Learned estimates of DFT results for possibly hypothetical materials

With ML-r2SCAN+rVV10, we obtain for the TiGeTe bilayer (remark: this method failed a lab check) a work of separation of 0.462 J/m².